Approximate values from a learned model for known or invented materials (not calculations).

SrSiN₂ (P2₁/c), O-on-N substitution, growth conditions most conducive to defect formation
functional: ML-r2SCAN with HSE06 band edges
remark: further charges may be stable
defect formation energy E^f for a mid-gap Fermi level: 0.62 eV

Ti2Ni2AlSb (I-42d), Al vacancy, in the growth that favours it most
functional: ML-r2SCAN with HSE06 band edges
remark: further charges may be stable
defect formation energy E^f for a mid-gap Fermi level: 3.62 eV